However they are worded, all statements below give machine-learned estimates of the named method's results, not calculations or measurements. Some random noise has been added.

This section concerns N at an interstitial site directly beside the La-on-Ge substitution in SiGe, ordered as zinc blende (the real alloy is random), whose pair binding strength (energy by which the neutral pair lies below its separate neutral constituents) in ML-predicted HSE06 is 2.50 eV.
The ML-predicted HSE06 number for the pair binding energy (neutral charge states, negative if unbound) of an interstitial S atom adjacent to the Ag_In substitutional defect in InP (F-43m) is 0.71 eV.
For one Nb atom in an interstitial position at the interface between LaCu2 and Si(001) (remark: an idealized interface), ML-predicted r2SCAN gives the segregation energy (minimum dopant energy over interface sites minus its energy within the semiconductor) as about -2.3 eV.
With exchange and correlation described by ML-predicted HSE06, the binding energy (separated minus paired, all defects neutral) for a single C atom replacing O and the Cu_i defect in adjacent positions in the GeO2 (P42/mnm) lattice is 2.68 eV.
Evaluating the binding energy (cost of moving the two defects far apart, all species neutral) for the first-neighbour pair formed by Bi substituting for Si and Ag substituting for N in Si2N2O (Cmc21) with ML-predicted HSE06 gives 6.9 eV.
